Machine-learning estimates, not calculations

[estimated HSE06] alpha-Al2O3, In substituting for Al and a single C atom replacing Al side by side: charge-conserving binding energy for C_Al(-3) + In_Al(-2) → C_Al–In_Al(-5) = 2.41 eV
[ML-estimated HSE06] sinoite (Si2N2O), I on O's site next to O on N's site: fixed-charge binding energy for I_O(-1) + O_N(-1) → I_O–O_N(-2) = 0.98 eV
[ML-HSE06] zinc-blende BAs, Y occupying one B site paired with a single Fe atom replacing B at nearest-neighbour distance: energy lowering upon pairing, Fe_B(-1) + Y_B(0) → Fe_B–Y_B(-1) = 0.09 eV
[ML-estimated HSE06] C (Fd-3m), nearest-neighbour pair of Si on the C sublattice and the Sn_C substitutional defect: binding energy (positive if they attract) (Fermi level at mid-gap) = -3.18 eV
[ML-HSE06] InGaZnO4 (P2/m), Ti_Ga substitution beside sulfur on the oxygen site, an ordered alloy: Fermi-level-dependent binding energy at the valence band's top = -1.26 eV
[estimated HSE06] zinc-blende ZnS, nearest-neighbor pair of Si replacing a Zn atom and Cd in place of one Zn atom: complex binding energy for total charge 0 = 0.32 eV
[surrogate HSE06] β-Ga2O3, Al substituting for Ga and one Fe atom in place of a host Ga atom on neighbouring sites: binding energy (positive if they attract) (between neutral defects) = 0 eV
[estimated HSE06] wurtzite GaN, first-neighbour pair formed by Hf at a site normally held by Ga and the N vacancy: binding energy (positive if they attract) (Hf_Ga(+1) + v_N(0) → Hf_Ga–v_N(+1)) = 0.38 eV
[ML-predicted HSE06] 3C-SiC, P on Si's site next to Zn on C's site: association energy for P_Si(+1) + Zn_C(-2) → P_Si–Zn_C(-1) = 1.88 eV
[surrogate HSE06] rutile GeO2 (P42/mnm), Be interstitial next to substitutional F on the O site: binding energy (positive if they attract) (F_O(+1) + Be_i(+2) → F_O–Be_i(+3)) = -0.72 eV
[ML-estimated HSE06] c-BN, S on N's site next to interstitial Cr: binding energy evaluated at the conduction band's bottom = 1.47 eV
[ML-estimated HSE06] wurtzite AlN (P63mc), Ti_Al substitutional defect in the first coordination shell of substitutional As on the N site: E_B (neutral) = 0.49 eV
[ML-HSE06] ceria (CeO2), B_Ce-V_O pair: binding energy (positive if they attract) (B_Ce(-1) + v_O(0) → B_Ce–v_O(-1)) = 0.75 eV
[estimated HSE06] 2H-MoS2, Fe_Mo-Co_i pair: energy lowering upon pairing, Fe_Mo(0) + Co_i(0) → Fe_Mo–Co_i(0) = 0.05 eV
[surrogate HSE06] Hf0.5Zr0.5O2 in hafnia's polar orthorhombic form, with Hf and Zr in alternate (001) planes, Sr at a site normally held by Hf paired with the O interstitial at nearest-neighbour distance: equilibrium binding energy at the conduction band's bottom = 0.18 eV
[ML-HSE06] wurtzite ZnO, Se substituting for O beside Mg in place of one Zn atom: binding energy of the pair in charge state +1 = -0.12 eV